ML estimates (not simulated directly):

ML-r2SCAN+rVV10 run on Ge7As3H6N5O (space group No. 59) (remark: without LO-TO splitting) finished: highest optical phonon frequency at Γ = 3557 cm⁻¹
ML-r2SCAN meta-GGA run on AgAlSe2O8 (space group No. 95) (remark: without LO-TO splitting) finished: highest optical phonon frequency at Γ = 982 cm⁻¹
ML-r2SCAN+rVV10 with HSE06 band edges run on Al(110) contact to WSSe monolayer (Se side down) (remark: this method failed a lab check) finished: Schottky barrier Φn = 0.69 eV
ML-r2SCAN+rVV10 run on C5H5CoO2S2 (space group P21/c) finished: effective mass (holes) = 5.5 m0
ML-r2SCAN meta-GGA run on PdSr2Si (space group No. 38) finished: formation energy per atom = -0.57 eV atom⁻¹
ML-r2SCAN+rVV10 with HSE06 band edges run on monoclinic SrNb2O6(010) grown on PbFCl-type CaHBr(001) finished: valence-band offset (SrNb2O6 minus CaHBr) = -0.38 eV
ML-r2SCAN+rVV10 run on amorphous Zr39Bi37Te24 oxide (remark: a learned potential made the glass) finished: modulus of elasticity = 62 GPa
ML-HSE06 hybrid DFT run on Ca2MgZr3Sc4Al2O18 (space group P-1) finished: estimated energy band gap = 5.69 eV
ML-r2SCAN meta-GGA run on Sn3RhBa3 (space group No. 12) finished: estimated energy band gap = 0.00 eV
ML-r2SCAN meta-GGA run on InAuZr (space group No. 186) finished: estimated energy band gap = 0.00 eV
ML-r2SCAN+rVV10 with HSE06 band edges run on CuAu(101)–β-silicon nitride-structured Si3N4(0001) interface finished: Schottky barrier Φn = 4.02 eV
ML-r2SCAN+rVV10 run on Mg(0001) on BeAl2O4(100) (olivine structure) (remark: this method failed a lab check) finished: work of separation = 1.41 J/m^2
ML-r2SCAN meta-GGA run on As8Sn3Se17 (space group No. 75) finished: electronic contribution to the dielectric constant from r2SCAN = 11.6
ML-r2SCAN+rVV10 with HSE06 band edges run on orthorhombic SrNbO3(010)/orthorhombic Si2N2O(010) Schottky contact (remark: this method failed a lab check) finished: Schottky barrier Φn = 3.26 eV
ML-r2SCAN0 run on Ti2BiKO6 (space group No. 28) finished: ion-clamped dielectric constant = 4.31
ML-r2SCAN meta-GGA run on Ir9Ag3Th4Y10 (space group No. 139) finished: intraband plasma energy at the r2SCAN level = 3.03 eV
ML-r2SCAN+rVV10 run on C5H5ON3 (space group No. 2) finished: modulus of elasticity in shear = 6.6 GPa
ML-r2SCAN+rVV10 run on R-3m SrSn2As2(0001) on P63/mmc Ru(0001), fit 3 (remark: this method failed a lab check) finished: work of separation = 1.99 J/m^2
ML-r2SCAN with HSE06 band edges run on YN (space group No. 225), Si_N center (remark: further charges may be stable) finished: charge-state transition level (0/1-) referenced to the VBM = 0.98 eV
ML-r2SCAN meta-GGA run on Ni3Sb on amorphous ZrO2 (remark: a learned potential made the glass) finished: W_sep (unrelaxed) = 0.59 J/m^2
ML-HSE06 with spin–orbit coupling run on junction between ZnO and Mg0.375Cd0.125Zn0.5O, pseudomorphic on GaN(10−10) (remark: this method failed a lab check) finished: conduction-band offset (Mg0.375Cd0.125Zn0.5O minus ZnO) = 0.15 eV
ML-HSE06 hybrid DFT run on Sr4Al6O12Te (space group I-43m) (remark: without LO-TO splitting) finished: highest optical phonon frequency at Γ = 958 cm⁻¹
ML-r2SCAN with HSE06 band edges run on SiGe(100) covered by Sc3FeC4 (remark: this method failed a lab check) finished: Schottky barrier Φn = 0.41 eV
ML-r2SCAN meta-GGA run on 3C-SiC(110) covered by Ta2Co finished: interfacial energy per unit area (γ_int) = 1.97 J/m^2
ML-r2SCAN meta-GGA run on V2TiSe4 (space group No. 12) (remark: without LO-TO splitting) finished: highest optical phonon frequency at Γ = 284 cm⁻¹
an ML model of the study of adsorption in HSE06 (starting from r2SCAN's structures) run on Ga5In2Ag(20-1) surface (space group No. 11) finished: HSE06 adsorption energy of CO = -0.14 eV
ML-r2SCAN meta-GGA run on Hf2La4Ca6SiO14 (space group No. 2) finished: static εr = 27.3
ML-r2SCAN+rVV10 run on cubic Li2Se(110)/fcc Pt(110) interface, fit 3 (remark: this method failed a lab check) finished: work of separation = 2.10 J/m^2
ML-r2SCAN meta-GGA run on InRbO2 (space group No. 166), calculated at 300 K finished: κ_lat without phonon-isotope scattering = 8.0 W m⁻¹ K⁻¹
ML-r2SCAN+rVV10 run on hexagonal Zr3Al3C5(0001)/rhombohedral Bi2Te2Se(0001) interface (remark: this method failed a lab check) finished: work of separation = 1.28 J/m^2
ML-r2SCAN meta-GGA run on RhPd2Hf (space group No. 123), neutral V_Hf center, Hf-rich growth conditions finished: formation enthalpy = 5.39 eV
ML-r2SCAN meta-GGA run on Cu3RbS2 (space group No. 164) finished: modulus of elasticity in shear = 9.6 GPa